Neural-network predictions for materials that may not exist (not calculations)

Calculations on MnFe3(100) (Pm-3n) with ML-DFT (r2SCAN) yield a WF of 4.0 eV.
With ML-DFT (r2SCAN), we obtain for Cu16Zn7NiSn8Se24S8 (P1) a heat of formation of -0.5 eV per atom.
With an ML model of a dielectric-dependent hybrid+SOC, we obtain for PbTi0.25Ge0.75O3/LaAl0.75Y0.25O3 on PbZr0.5Ge0.5O3(001) (remark: this method failed a lab check) a CBO (second layer − the first layer) of 2.7 eV.
Calculations on the Ti3Cu4–aluminum nitride (0001) interface with ML-r2SCAN with HSE06 band edges (remark: this method failed a lab check) yield a Schottky barrier to the conduction band of 2.8 eV.
With ML-r2SCAN+rVV10 with HSE06 band edges, we obtain for a molybdenum (110)/lanthanum scandate (001) (orthorhombic perovskite structure) stack a Schottky barrier to the conduction band of 1.7 eV.
With an ML model of a dielectric-dependent hybrid+SOC, we obtain for the β-Ga0.5Al1.5O3/β-Al0.75In0.5Ga0.75O3 interface, coherently strained to (001)-oriented β-Ga2O3 (remark: this method failed a lab check) a VBO (first layer − the second layer) of -0.4 eV.
Calculations on the nickel disilicide (110)/monolayer titanium trisulfide contact with ML-r2SCAN+rVV10 with HSE06 band edges (remark: this method failed a lab check) yield a Schottky barrier to the conduction band of 0.2 eV.
Calculations on a dilute V impurity in Ti (P6_3/mmc) with ML-DFT (r2SCAN) yield a solution enthalpy referenced to the pure solute element of 0.5 eV.
Calculations on the KDyS2 (10-14) [R-3m]/hexaindium heptasulfide (100) [P2_1/m] interface with ML-r2SCAN+rVV10 with HSE06 band edges (remark: 4f levels left out) yield a VBO (film − the substrate) of -1.3 eV.
With ML-RPBE, we obtain for Sc4P3(0001) (R-3m) a RPBE-calculated oxygen adsorption energy ΔE_O* of -3.4 eV.
Calculations on YAl2B2MoN7 (P-1) with ML-DFT (r2SCAN) yield a bulk modulus K of 170 GPa.
Calculations on the Ga0.6875In0.3125Sb/Ga0.3125Al0.6875Sb interface, coherently strained to (001)-oriented InP with ML-HSE06+SOC (remark: this method failed a lab check) yield a CBO (second layer − the first layer) of 0.2 eV.